Surrogate-model predictions

fcc Pb(100)/tetragonal Sr4As2O(001) / ML-predicted r2SCAN+rVV10 (remark: this method failed a lab check: work of separation) / work of separation per unit area 0.74 J/m²
rhombohedral HgIn(01-12)/cubic YPd3(110) / ML-predicted r2SCAN+rVV10 / work of separation per unit area 2.73 J/m²